ML-DFT-r2SCAN predicts that Nb₃Cd deposited on a-SiO₂ (remark: a learned potential made the glass; this method failed a lab check) has an effective work function of 3.84 eV.